- MgZn3Se4 (space group I-42m), Zn on Se's site: ML-r2SCAN with HSE06 band edges (remark: further charges may be stable) (+1/0) defect level above the top of the valence band 1.7 eV